Estimates for ideal, clean interfaces

Mo₃Ge(100) (Pm3̄n)/Cr(110) (Im3̄m)
functional: ML-estimated r2SCAN+rVV10
work of separation: 4.16 J/m²

NbN(101̄1) (P6̄m2)/AgGaTe₂(101) (I4̄2d)
functional: ML-estimated r2SCAN+rVV10
remark: this method failed a lab check: work of separation
work of separation: 2.02 J/m²

ZnSe(110) (F4̄3m)/AlInAs₂(001) (P4̄m2) [zincblende (100)]
functional: ML-estimated r2SCAN+rVV10
work of separation: 0.52 J/m²

Pm-3m ThTe(110) on Fm-3m Cu(111)
functional: ML-estimated r2SCAN+rVV10
work of separation: 2.19 J/m²

Si₃Ge(112) (P4̄m2) [diamond structure (110)]/NaMgF₃(001) (Pnma)
functional: ML-estimated r2SCAN+rVV10
work of separation: 0.9 J/m²

Pb(111) on CaF2(110) (fluorite structure)
functional: ML-estimated r2SCAN+rVV10
remark: this method failed a lab check: a work of adhesion's change between two substrates
work of separation: 0.33 J/m²

LiO(101̄2) (P6₃/mmc)/BaSnO₃(100) (Pm3̄m)
functional: ML-estimated r2SCAN+rVV10
work of separation: 1.58 J/m²

Si-terminated W₅Si₃(110)/Sr(001) interface
functional: ML-estimated r2SCAN+rVV10
remark: this method has passed no lab check, and failed one on pairs that react
work of separation: 1.69 J/m²

Nb₅Si₃(101) (I4/mcm)/Pd₃Sn(111) (Pm3̄m)
functional: ML-estimated r2SCAN+rVV10
work of separation: 3.31 J/m²

V₂AlC(0001) (P6₃/mmc)/HgIn(112̄0) (R3̄m)
functional: ML-estimated r2SCAN+rVV10
work of separation: 2.76 J/m²

Pd₃Sn(100) (Pm3̄m)/Ti₂AlC(0001) (P6₃/mmc)
functional: ML-estimated r2SCAN+rVV10
work of separation: 4.8 J/m²

Ti₄O₅(001) (I4/m)/Yb(111) (Fm3̄m)
functional: ML-estimated r2SCAN+rVV10
work of separation: 1.59 J/m²

Cmc21 WP2(021) on Pnma Ru2Si(100)
functional: ML-estimated r2SCAN+rVV10
work of separation: 4.55 J/m²

Li(100) (Im3̄m)/ScTaO₄(111̄) (P2/c)
functional: ML-estimated r2SCAN+rVV10
remark: this method failed a lab check: work of separation
work of separation: 1.17 J/m²

Nb₂GaC(0001) (P6₃/mmc)/BiAlO₃(112̄0) (R3c)
functional: ML-estimated r2SCAN+rVV10
remark: this method failed a lab check: work of separation
work of separation: 3.82 J/m²

PaAs₂(001) (P4/nmm)/LaRu₂(111) (Fd3̄m)
functional: ML-estimated r2SCAN+rVV10
work of separation: 1.99 J/m²

I4/mmm TiGa3(101) on Pm-3m VIr3(100)
functional: ML-estimated r2SCAN+rVV10
work of separation: 4.68 J/m²

In(110) (I4/mmm)/V₂C(111) (Pbcn)
functional: ML-estimated r2SCAN+rVV10
work of separation: 2.55 J/m²

V₂C(110) (Pbcn)/Sc₂O₃(110) (Ia3̄)
functional: ML-estimated r2SCAN+rVV10
remark: this method failed a lab check: work of separation
work of separation: 2.93 J/m²

YNi₂(111) (Fd3̄m)/CaBr₂(110) (Pnnm)
functional: ML-estimated r2SCAN+rVV10
remark: this method failed a lab check: work of separation
work of separation: 0.95 J/m²

Fm-3m Au(110) on I-42d AgGaS2(101)
functional: ML-estimated r2SCAN+rVV10
remark: this method failed a lab check: work of separation
work of separation: 1.19 J/m²

Zr-terminated ZrB₂(0001)/Na(110) interface
functional: ML-estimated r2SCAN+rVV10
remark: this method has passed no lab check, and failed one on pairs that react
work of separation: 1.3 J/m²

PbF₂(111) (Fm3̄m)/CaO₂H₂(0001) (P3̄m1)
functional: ML-estimated r2SCAN+rVV10
work of separation: 0.43 J/m²

PrH₂(110) (Fm3̄m)/LaAlO₃(101̄4) (R3̄c)
functional: ML-estimated r2SCAN+rVV10
remark: this method failed a lab check: work of separation
work of separation: 1.68 J/m²

P63/mmc Zr(10-11) on Pm-3m Ti3AlC(100)
functional: ML-estimated r2SCAN+rVV10
work of separation: 3.66 J/m²

RbLaSe₂(0001) (R3̄m)/Ga₄GeO₈(201̄) (C2/m)
functional: ML-estimated r2SCAN+rVV10
work of separation: 0.49 J/m²

LaRh₂(111) (Fd3̄m)/YB₁₂(111) (Fm3̄m)
functional: ML-estimated r2SCAN+rVV10
work of separation: 4.53 J/m²

YB₂(101̄1)/Ba(110) interface
functional: ML-estimated r2SCAN+rVV10
remark: this method has passed no lab check, and failed one on pairs that react
work of separation: 1.41 J/m²

TiTe₂(0001) (P3̄m1)/CuMnAs(001) (P4/nmm)
functional: ML-estimated r2SCAN+rVV10
work of separation: 1.31 J/m²

Os(0001) (P6₃/mmc)/Li₂PdO₂(001) (Immm)
functional: ML-estimated r2SCAN+rVV10
remark: this method failed a lab check: work of separation
work of separation: 0.99 J/m²

Pm-3m TmAu(111) on P-6m2 MoC(11-20)
functional: ML-estimated r2SCAN+rVV10
work of separation: 3.18 J/m²

Ti₄O₅(001) (I4/m)/AgInO₂(011̄2) (R3̄m)
functional: ML-estimated r2SCAN+rVV10
remark: this method failed a lab check: work of separation
work of separation: 1.89 J/m²